Estimates from a network trained on simulations for possibly hypothetical materials (not calculations).

Within ML-DFT-r2SCAN, HfIrAl5 [P4/mmm] is found to have an unscreened free-electron (Drude) plasma energy of 5.39 eV.